Estimated by a model fitted to DFT

| Compound | Space group | System | Functional | Result |
|---|---|---|---|---|
| Si2N2O | Cmc21 | Fe on Si's site next to Ge on Si's site | surrogate HSE06 | association energy for neutral pair from neutral constituents (energy released on pairing) 0.13 eV |
| CuAu-I ordered In0.5Ga0.5As | - | W_Ga–N_i, ordered mixed crystal | ML-estimated HSE06 | association energy for neutral pair from neutral constituents (energy released on pairing) 1.03 eV |
| rutile GeO2 | P42/mnm | C on O's site next to interstitial C | ML-estimated HSE06 | association energy for C_O^2+ + C_i^2+ → (C_O–C_i)^4+ (energy released on pairing) 2.17 eV |
| C | Fd-3m | B on C's site next to Na on C's site | ML-estimated HSE06 | association energy for B_C^- + Na_C^- → (B_C–Na_C)^2- (energy released on pairing) 0.09 eV |